Approximate values from a learned model for materials that may not exist (not simulated directly)

Ir(001) on YPO4(100) (zircon structure)
functional: ML-r²SCAN+rVV10 with HSE06 band edges
φ$_{Bn}$: 4.3 eV